Surrogate-model predictions

baddeleyite-type HfO₂, Cr–La defect pair (Crᵢ–La_Hf) / surrogate HSE06 (remark: shallow levels aren't counted) / (0/1-) level's depth below the conduction band minimum 1.69 eV
alpha-Al₂O₃, N–C defect pair (Nᵢ–Cᵢ) / surrogate HSE06 / Eb (Fermi energy at the conduction band edge, energy cost of separating the pair) 0.16 eV
zinc-blende InP (F4̄3m), Zr–C defect pair (ZrIn–CP) / ML-predicted HSE06 / Eb (neutral defects, energy cost of separating the pair) 1.77 eV
alpha-GaN, complex of vanadium in an interstitial position and N-site Te / ML-predicted HSE06 / Eb (Te_N¹⁺ + vanadiumᵢ³⁺ ⇌ (Te_N-vanadiumᵢ)⁴⁺, energy cost of separating the pair) -1.19 eV
wurtzite AlN (P6₃mc), Y–Fe defect pair (YAl–FeAl) / surrogate HSE06 / Eb (neutral defects, energy cost of separating the pair) 0.09 eV
rutile SnO₂, Si–Ba defect pair (SiSn–BaSn) / ML-HSE06 / Eb (Ba_Sn⁰ + Si_Sn⁰ ⇌ (Ba_Sn-Si_Sn)⁰, energy cost of separating the pair) 1.38 eV
monoclinic HfZrO₄ (Pc), Mn–Be defect pair (Mnᵢ–Be_Zr), chemically ordered alloy / ML-predicted HSE06 / Eb (Be_Zr²⁻ + Mnᵢ¹⁺ ⇌ (Be_Zr-Mnᵢ)¹⁻, energy cost of separating the pair) 1.76 eV
hexagonal BN, Cl–C defect pair (ClN–CB) / surrogate HSE06 / Eb (C_B¹⁺ + Cl_N¹⁺ ⇌ (C_B-Cl_N)²⁺, energy cost of separating the pair) 0.35 eV
alpha-quartz SiO2 (P3221), P on Si's site next to S on O's site / estimated HSE06 (remark: shallow levels aren't counted) / (1+/1-) level's depth below the conduction band minimum 2.23 eV
baddeleyite (ZrO₂), K–C defect pair (Kᵢ–C_O) / ML-estimated HSE06 (remark: shallow levels aren't counted) / (7+/5+) level's depth below the conduction band minimum 2.95 eV
2H-MoS₂ (P6₃/mmc), O–Nb defect pair (Oᵢ–Nb_Mo) / surrogate HSE06 / Eb (Fermi energy at the conduction band edge, energy cost of separating the pair) 0.08 eV
B1 MgO, vacancy–Ca defect pair (VMg–CaMg) / ML-predicted HSE06 (remark: shallow levels aren't counted) / (2+/1+) level relative to the valence band maximum 0 eV
4H-SiC, Pt–K defect pair (PtSi–KC) / surrogate HSE06 / Eb (Fermi energy at the conduction band edge, energy cost of separating the pair) -0.5 eV
fluorite-type CaF₂ (Fm3̄m), diffusion of the Mo_Ca-V_Ca complex, 2- charge state / ML-predicted HSE06 / migration barrier 2.3 eV
β-Ga2O3 (C2/m), Mg on Ga's site next to interstitial K / surrogate HSE06 (remark: shallow levels aren't counted) / (1+/0) level relative to the valence band maximum 0.46 eV
anatase TiO₂, S–La defect pair (SO–LaTi) / ML-predicted HSE06 (remark: shallow levels aren't counted) / (7+/5+) level relative to the valence band maximum 1.3 eV
diamond cubic Si (Fd3̄m), Sn–Be defect pair (SnSi–BeSi) / surrogate HSE06 / Eb (Fermi energy at mid-gap, energy cost of separating the pair) 0.07 eV
cubic ZnSe, Nb–Nb defect pair (NbZn–NbZn) / ML-estimated HSE06 (remark: shallow levels aren't counted) / (2+/1+) level relative to the valence band maximum 1.47 eV
ordered zinc-blende SiGe (F4̄3m), interstitial Co diffusion, 1- charge state / estimated HSE06 / migration barrier 0.59 eV
monoclinic InGaZnO₄ (P2/m), Zr–Li defect pair (ZrIn–LiZn), chemically ordered alloy / ML-HSE06 / Eb (Li_Zn⁰ + Zr_In¹⁺ ⇌ (Li_Zn-Zr_In)¹⁺, energy cost of separating the pair) 0.11 eV
diamond-cubic Ge (Fd3̄m), O–Bi defect pair (Oᵢ–Bi_Ge) / estimated HSE06 / Eb (Fermi energy at the conduction band edge, energy cost of separating the pair) 0.01 eV
tetragonal HfSiO₄ (I4₁/amd), Cl–O defect pair (Clᵢ–O_Si) / ML-predicted HSE06 / Eb (Fermi energy at the valence band edge, energy cost of separating the pair) 0.21 eV
sinoite (Si₂N₂O), F–Ca defect pair (FN–CaSi) / ML-predicted HSE06 (remark: shallow levels aren't counted) / (2+/1+) level's depth below the conduction band minimum 6.24 eV
β-Si₃N₄ (P6₃/m), Se–C defect pair (SeN–CSi) / ML-estimated HSE06 / Eb (C_Si¹⁻ + Se_N¹⁺ ⇌ (C_Si-Se_N)⁰, energy cost of separating the pair) 2.64 eV
cubic Y2O3 (Ia-3), Hf on Y's site next to interstitial Ni / ML-predicted HSE06 / Eb (Hf_Y¹⁺ + Niᵢ²⁺ ⇌ (Hf_Y-Niᵢ)³⁺, energy cost of separating the pair) -0.36 eV
zinc-blende ZnS (F4̄3m), Si–N defect pair (SiZn–NS) / estimated HSE06 / Eb (Fermi energy at mid-gap, energy cost of separating the pair) 1.68 eV
zinc-blende AlAs, vacancy–N defect pair (VAs–NAs) / ML-HSE06 (remark: shallow levels aren't counted) / (3+/1+) level relative to the valence band maximum 0.3 eV
rock-salt TaC (Fm3̄m), diffusion of the Zn_C-V_C complex / surrogate r2SCAN / migration barrier 4.23 eV
wurtzite ZnO, F–vacancy defect pair (Fᵢ–V_Zn) / estimated HSE06 / Eb (neutral defects, energy cost of separating the pair) 2.05 eV
zinc-blende GaP, Zr–Si defect pair (ZrGa–SiGa) / ML-HSE06 / Eb (neutral defects, energy cost of separating the pair) 0.57 eV
hexagonal La₂O₃ (P3̄m1), interstitial Cd diffusion, neutral charge state / surrogate r2SCAN / migration barrier 0.82 eV
wurtzite BeO (P63mc), Cd on Be's site next to Cu on Be's site / ML-estimated HSE06 / Eb (Cd_Be¹⁺ + Cu_Be⁰ ⇌ (Cd_Be-Cu_Be)¹⁺, energy cost of separating the pair) 0.31 eV